A fitted model's guesses for materials that may not exist (not simulated directly).

Within ML-r2SCAN, 75La2O3·25Lu2O3 glass (remark: a learned potential made the glass) is found to have a static dielectric constant of 23.5.